Machine-learning estimates, not calculations

aluminium nitride, Fe at an interstitial site next to a C atom occupying a N lattice site by surrogate HSE06 (remark: shallow levels aren't counted) -> (3+/2+) CTL below the CBM 5.45 eV
diamond cubic Si (Fd-3m), Se on Si's site next to Sr on Si's site by ML-predicted HSE06 (remark: shallow levels aren't counted) -> (2+/+) CTL below the CBM 0.93 eV
4H-carborundum, Mn atom occupying a C lattice site next to a Ge atom occupying a Si lattice site by ML-predicted HSE06 (remark: shallow levels aren't counted) -> (+/0) CTL below the CBM 1.54 eV
rutile GeO2 (P42/mnm), Cl on O's site next to interstitial Be by ML-estimated HSE06 (remark: shallow levels aren't counted) -> (3+/+) CTL below the CBM 0.28 eV